Estimates from a network trained on simulations (not simulated directly)

crystal & symmetry & theory & conduction-band effective mass [m₀] \\
\hline
Np1 S6 Sr2 Zr1 & P-1 & ML-r2SCAN+rVV10 & 2.3 \\
Au3 Ba4 In1 O16 Sr6 & P1 & ML-r2SCAN & 2.3 \\